Surrogate-model predictions

- bixbyite In2O3 [Ia-3, no. 206], interstitial N (N_i) diffusion, q=-1: ML-DFT-HSE06 migration barrier 1.99 eV
- AlN [P63mc], Mn migration by the interstitial mechanism, wurtzite, charge 0: surrogate DFT-HSE06 migration barrier 1.24 eV